Estimates from a network trained on simulations for materials that may not exist (not calculations)

crystal  space group  theory  modulus of elasticity in shear [GPa]
CrMnNa$_{2}$Nb$_{4}$NiTe$_{8}$  P2/m  ML-r²SCAN+rVV10  30